Machine-learning estimates, not calculations

[ML-r2SCAN+rVV10] MoO2 (101) [P4_2/mnm]/Rb2Se (111) [Fm-3m] interface (remark: this method failed a lab check: work of separation): work of separation = 0.52 J/m²
[ML-r2SCAN+rVV10] Ir2Si (100) [Pnma]/HoTl (110) [Pm-3m] interface: work of separation = 3.88 J/m²
[ML-r2SCAN+rVV10] Hf2Ge (101) [I4/mcm]/ZnGa2S4 (100) [I-4] interface (remark: this method failed a lab check: work of separation): work of separation = 1.52 J/m²
[ML-r2SCAN+rVV10] ScB2 (10-11) [P6/mmm]/Os (0001) [P6_3/mmc] interface: work of separation = 4.26 J/m²
[ML-r2SCAN+rVV10] YB2 (11-20) [P6/mmm]/Be (10-11) [P6_3/mmc] interface: work of separation = 2.5 J/m²
[ML-r2SCAN+rVV10] CuTe (001) [Pmmn]/PdSb2 (100) [Pa-3] interface: work of separation = 0.36 J/m²
[ML-r2SCAN+rVV10] Ba2ZnAs2 (010) [Ibam]/CuNbO3 (110) [C2/m] interface: work of separation = 1.02 J/m²
[ML-r2SCAN+rVV10] TiRu (110) [Pm-3m]/AgGaTe2 (110) [I-42d] interface (remark: this method failed a lab check: work of separation): work of separation = 2.31 J/m²
[ML-r2SCAN+rVV10] ScF3 (110) [Pm-3m]/CaSnO3 (100) [Pnma] interface: work of separation = 2.46 J/m²
[ML-r2SCAN+rVV10] ScB2 (0001) [P6/mmm]/WTe2 (001) [Pmn2_1] interface: work of separation = 1.56 J/m²
[ML-r2SCAN+rVV10] FeCo (110) [Pm-3m]/Ba3P4 (010) [Fdd2] interface (remark: this method failed a lab check: work of separation): work of separation = 1.54 J/m²
[ML-r2SCAN+rVV10] P4/nmm BaHCl(001) on I4/mmm Ba3In2O6(001): work of separation = 0.58 J/m²
[ML-r2SCAN+rVV10] Mo3Ge (110) [Pm-3n]/KErS2 (0001) [R-3m] interface (remark: this method failed a lab check: work of separation): work of separation = 0.5 J/m²
[ML-r2SCAN+rVV10] Mn5Ge3 (10-10) [P6_3/mcm]/NiB (010) [Cmcm] interface: work of separation = 2.41 J/m²
[ML-r2SCAN+rVV10] Cd (0001) in contact with diamond-type C (111) (remark: this method failed its lab check): work of separation = 0.58 J/m²
[ML-r2SCAN+rVV10] YRh2 (100) [Fd-3m]/NdN (100) [Fm-3m] interface (remark: this method failed a lab check: work of separation): work of separation = 2.4 J/m²